Formula, Space group, Case, Theory, Remark, Result
hexagonal Mn3Ni8Zr, "P6/mmm, hexagonal", -, ML-r2SCAN, -, formation energy -0.26 eV per atom
cubic Mo3Ga(100)/cubic MgAl2O4(100) Schottky contact, -, -, ML-r2SCAN+rVV10 with HSE06 band edges, this method failed a lab check, electron barrier 2.84 eV
interface between Cd(0001) and YF3(111), -, -, ML-r2SCAN+rVV10, this method failed a lab check, work of separation 0.39 J/m²
Pd(111)/ML α-In2Se3 (octahedral In down) contact, -, -, ML-r2SCAN+rVV10, -, unrelaxed work of separation 1.64 J/m²
monoclinic AlS6Ta2, "C2/m, monoclinic", (100) face, ML-r2SCAN, -, work function 5.55 eV
HfN(100)/ML BiOI contact, -, -, ML-r2SCAN+rVV10 with HSE06 band edges, this method failed a lab check, electron barrier -0.86 eV
As2TeO6 in bilayer form, -, -, ML-r2SCAN+rVV10, this method failed a lab check, work of separation 0.422 J/m²
a-Si0.6Sn0.4S2/GaN heterojunction, -, -, ML-r2SCAN with hybrid band edges, a learned potential made the glass; this method failed a lab check, electron barrier 1.40 eV
LaCo on amorphous HfO2, -, -, ML-r2SCAN, a learned potential made the glass; this method failed a lab check, effective work function 3.30 eV
KIn6As5Te2, P-4m2, Te vacancy, ML-HSE06, further charges may be stable, transition level above valence band (0/-1) 0.64 eV
interface of β-(InxGa1−x)2O3 (x = 0.125) with β-Al2Te3 on β-AlGaO3(−201), -, -, an ML model of a dielectric-dependent hybrid+SOC, this method failed a lab check, hole barrier from the first layer into the second -0.63 eV
monoclinic Al3NbO20Ta2Ti4, "Cm, monoclinic", -, ML-HSE06, -, predicted band gap 3.85 eV
orthorhombic GeNb2Pt5, "Cmmm, orthorhombic", -, ML-PBEsol, -, predicted band gap 0.00 eV
amorphous Te68Si32 oxynitride with 41% N, -, -, ML-r2SCAN, a learned potential made the glass, static dielectric constant 16.1
TaS2/ML WSe2 contact, -, -, ML-r2SCAN+rVV10 with HSE06 band edges, this method failed a lab check, electron barrier 1.94 eV
cubic O8RuZn6, "Fm-3m, cubic", -, ML-PBEsol+U, without LO-TO splitting, highest zone-center phonon 603 cm⁻¹
tetragonal Co2Zn, "I4/mcm, tetragonal", "migration of the Co vacancy, path: the easiest", ML-r2SCAN on a learned potential's paths, -, migration barrier 0.96 eV
monoclinic Cl8Rb2Sr3, "C2/m, monoclinic", -, ML-HSE06, -, predicted band gap 6.54 eV
tetragonal AsBaCuO5, "P4_2/mmc, tetragonal", -, ML-r2SCAN, -, hole mass 2.55 m_e
monoclinic Ba2F5O, "C2/m, monoclinic", -, ML-r2SCAN, -, electronic permittivity 2.58
Ca3PtSn3Ge2, P-62m, -, ML-r2SCAN, -, bulk modulus 62 GPa
cubic ordered In0.75Al0.25Sb, "P-43m, cubic", (100) face, ML-r2SCAN+rVV10, -, surface energy 0.73 J/m²
cubic SrMg(111)/cubic ZnGa2O4(100) Schottky contact, -, -, ML-r2SCAN+rVV10 with HSE06 band edges, this method failed a lab check, electron barrier 0.22 eV
rhombohedral HgO3Ti, "R3c, rhombohedral", "migration of the O vacancy, ion charge: -2, path: the easiest", ML-r2SCAN on a learned potential's paths, -, migration barrier 0.59 eV